Estimated by a model fitted to DFT

Compound  Theory  Remark  Separation work [J/m2]
hexagonal LaZn5(10-10)/tetragonal NbPd3(001) interface  ML-predicted r²SCAN+rVV10  -  3.45
cubic CuCl(110)/kesterite-type Cu2ZnSnS4(100) interface  ML-predicted r²SCAN+rVV10  -  0.68
Fd-3m LaMg2(100) on P63/mmc Ti(0001)  ML-predicted r²SCAN+rVV10  -  2.54
hexagonal close-packed Lu(0001)/cubic BaTe(100) interface  ML-predicted r²SCAN+rVV10  this method failed a lab check: work of separation  1.03